# Properties predicted by machine learning for possibly hypothetical materials (not first-principles results)

Q: What does ML-r²SCAN with HSE06 band edges give for the NbPd3/InAlAs2(110) metal-semiconductor junction (remark: this method failed a lab check)?
A: The electron injection barrier is 0.5 eV.

Task: estimate the ML-r²SCAN+rVV10 result for an AlN(11-20)/Si(100) junction (remark: this method failed a lab check).
Answer: ideal work of separation (W_sep) 2.0 J/m^2

Task: estimate the ML-r²SCAN+rVV10 with HSE06 band edges result for a SrTiO3(100)/BaAu2O4(110) junction.
Answer: valence band offset of the film with respect to the substrate -0.4 eV

Task: estimate the ML-r²SCAN result for LiIn2AgPt2 (space group Cmmm).
Answer: intraband plasma frequency 6.3 eV